A fitted model's guesses (not calculations)

Compound; Space group; Method; Remark; Result
CsTlGa2S4; #15; ML-r2SCAN+rVV10, quasi-harmonic to first order; -; r2SCAN-calculated average linear thermal expansivity at T = 300 K 20.5 ×10⁻⁶ K⁻¹
cubic SrMnO3(111)/cubic GaAs(110) junction; -; ML-r2SCAN+rVV10 with HSE06 band edges; -; valence-band edge of the film above that of the substrate -1.55 eV
Au2Pb/GaN(000-1) Schottky contact; -; ML-r2SCAN with HSE06 band edges; this method failed a lab check; Schottky barrier to the conduction band 2.05 eV
Zn6Sb; #166; ML-r²SCAN; -; E_form 0.11 eV/atom